ML-hybrid DFT (HSE06) gives a chlorine-on-sulfur substitution in BaSi$_{4}$As$_{5}$W$_{2}$S$_{10}$ (Cm) (remark: further charges may be stable) a transition level ε(1+/0) measured from the VBM of 1.05 eV.

ML-DD-RSH-CAM predicts that interstitial gadolinium in PbGd$_{4}$SrO$_{12}$ (P-31m) (remark: further charges may be stable) has a transition level ε(1+/0) measured from the VBM of 3.70 eV.

ML-hybrid DFT (HSE06) gives a vanadium-on-titanium substitution in TiSe$_{2}$ (Pbca) (remark: further charges may be stable) a transition level ε(1+/0) measured from the VBM of 0.01 eV.

ML-hybrid DFT (HSE06) predicts that a silicon-on-gallium substitution in Ga$_{4}$SrO$_{7}$ (Pmn2$_{1}$) (remark: further charges may be stable) has a transition level ε(1+/0) measured from the VBM of 4.59 eV.

ML-DD-RSH-CAM gives interstitial lithium in V$_{5}$Li$_{8}$S$_{14}$ (P2$_{1}$/m) (remark: further charges may be stable) a transition level ε(1+/0) measured from the VBM of 1.19 eV.

ML-DD-RSH-CAM predicts that a tellurium antisite on the zinc site in ordered ZnTe$_{0.25}$S$_{0.75}$ (Pmm2) (remark: further charges may be stable) has a transition level ε(1+/0) measured from the VBM of 0.83 eV.

ML-r²SCAN with HSE06 band edges predicts that a sulfur-on-arsenic substitution in RhSbAs (P2$_{1}$/c) (remark: further charges may be stable) has a transition level ε(1+/0) measured from the VBM of 0.50 eV.

ML-r²SCAN with HSE06 band edges gives an oxygen-on-nitrogen substitution in LiSi$_{2}$N$_{3}$ (Cmc2$_{1}$) (remark: further charges may be stable) a transition level ε(1+/0) measured from the VBM of 4.78 eV.

ML-DD-RSH-CAM predicts that Zr on La's site in LaAuSe2 (P21/c) (remark: further charges may be stable) has a transition level ε(1+/0) measured from the VBM of 1.44 eV.

ML-r²SCAN with HSE06 band edges predicts that a vacancy on the oxygen sublattice in TmCsO$_{2}$ (R-3m) (remark: further charges may be stable; 4f levels left out) has a transition level ε(1+/0) measured from the VBM of 4.09 eV.

ML-hybrid DFT (HSE06) gives a nickel-on-rubidium substitution in Rb$_{2}$Cs$_{2}$Sb$_{2}$O$_{5}$ (Cm) (remark: further charges may be stable) a transition level ε(1+/0) measured from the VBM of 1.88 eV.

ML-r²SCAN with HSE06 band edges gives Pu on Zn's site in BeZnSi2P4 (I-4) (remark: further charges may be stable) a transition level ε(1+/0) measured from the VBM of 0.98 eV.

ML-hybrid DFT (HSE06) gives a nitrogen-on-oxygen substitution in Al$_{14}$Ca$_{11}$O$_{32}$ (C2) (remark: further charges may be stable) a transition level ε(1+/0) measured from the VBM of 0.62 eV.

ML-r²SCAN with HSE06 band edges predicts that Si vacancy in Si3WO8 (Immm) (remark: further charges may be stable) has a transition level ε(1+/0) measured from the VBM of 0.55 eV.

ML-r²SCAN with HSE06 band edges predicts that Bi on Ga's site in GaAl4P5 (P21) (remark: further charges may be stable) has a transition level ε(1+/0) measured from the VBM of 0.86 eV.

ML-DD-RSH-CAM predicts that N on Sb's site in ScPdSb (F-43m) (remark: further charges may be stable) has a transition level ε(1+/0) measured from the VBM of 0.01 eV.

ML-r²SCAN+rVV10 with HSE06 band edges predicts that an oxygen-on-bromine substitution in Nb$_{3}$SBr$_{7}$ (P3m1) (remark: further charges may be stable) has a transition level ε(1+/0) measured from the VBM of 0.35 eV.

ML-r²SCAN with HSE06 band edges gives a phosphorus-on-silicon substitution in F$_{2}$AgSi$_{3}$ (Fddd) (remark: further charges may be stable) a transition level ε(1+/0) measured from the VBM of 0.81 eV.

ML-r²SCAN with HSE06 band edges gives interstitial oxygen in VLaO$_{4}$ (I4$_{1}$/a) (remark: further charges may be stable) a transition level ε(1+/0) measured from the VBM of 1.19 eV.

ML-r²SCAN with HSE06 band edges gives a chlorine-on-oxygen substitution in CrSc$_{3}$Ca$_{4}$Si$_{2}$O$_{14}$ (R-3) (remark: further charges may be stable) a transition level ε(1+/0) measured from the VBM of 4.09 eV.

ML-hybrid DFT (HSE06) predicts that interstitial cesium in CuCsTe (Cmcm) (remark: further charges may be stable) has a transition level ε(1+/0) measured from the VBM of 2.04 eV.

ML-hybrid DFT (HSE06) gives K on Ba's site in Ba6SiGe2O12 (Cc) (remark: further charges may be stable) a transition level ε(1+/0) measured from the VBM of 0.29 eV.

ML-hybrid DFT (HSE06) gives a strontium-on-silver substitution in In$_{3}$AgP$_{2}$Se$_{2}$ (P-4m2) (remark: further charges may be stable) a transition level ε(1+/0) measured from the VBM of 0.92 eV.

ML-DD-RSH-CAM gives a vacancy on the oxygen sublattice in HfAg$_{2}$CaO$_{4}$ (Pbcn) (remark: further charges may be stable) a transition level ε(1+/0) measured from the VBM of 2.38 eV.

ML-hybrid DFT (HSE06) gives the hydrogen interstitial in SrO (Fm-3m) (remark: further charges may be stable) a transition level ε(1+/0) measured from the VBM of 3.64 eV.

ML-hybrid DFT (HSE06) predicts that interstitial cadmium in Cd$_{3}$Mg$_{3}$Gd$_{4}$Ba$_{2}$S$_{14}$ (P2$_{1}$) (remark: further charges may be stable) has a transition level ε(1+/0) measured from the VBM of 2.35 eV.

ML-r²SCAN+rVV10 with HSE06 band edges gives the hydrogen interstitial in HfSe$_{2}$ (P6$_{3}$/mmc) (remark: further charges may be stable) a transition level ε(1+/0) measured from the VBM of 1.09 eV.

ML-hybrid DFT (HSE06) gives W on Te's site in BaW2TeO9 (P21) (remark: further charges may be stable) a transition level ε(1+/0) measured from the VBM of 3.65 eV.

ML-hybrid DFT (HSE06) predicts that Te on Hg's site in HgCd3Te4 (P-43m) (remark: further charges may be stable) has a transition level ε(1+/0) measured from the VBM of 0.36 eV.

ML-hybrid DFT (HSE06) predicts that the hydrogen interstitial in VCu$_{2}$CsTe$_{4}$ (Ama2) (remark: further charges may be stable) has a transition level ε(1+/0) measured from the VBM of 0.24 eV.

ML-r²SCAN with HSE06 band edges gives Ga on Nb's site in Cu2Nb2O7 (C2/m) (remark: further charges may be stable) a transition level ε(1+/0) measured from the VBM of 0.99 eV.

ML-r²SCAN with HSE06 band edges gives O vacancy in BeTaBO5 (P4/nmm) (remark: further charges may be stable) a transition level ε(1+/0) measured from the VBM of 4.27 eV.